Estimates for ideal, clean interfaces

With surrogate r2SCAN+rVV10, we obtain for PtCoO2(0001) [R-3m]/SmSF(001) [P4/nmm] (remark: this method failed a lab check: work of separation) a work of separation of 2.68 J/m².
With surrogate r2SCAN+rVV10, we obtain for TbHg(111) [Pm-3m]/silicon carbide (100) [F-43m] (remark: this method failed a lab check: work of separation) a work of separation of 4.06 J/m².
Calculations on YCu5(0001) [P6/mmm]/niobium pentoxide (100) [C2/c] with surrogate r2SCAN+rVV10 (remark: this method failed a lab check: work of separation) yield a work of separation of 1.58 J/m².
Calculations on magnesium oxide (100) [Fm-3m]/strontium oxide (100) [Fm-3m] with surrogate r2SCAN+rVV10 yield a work of separation of 0.51 J/m².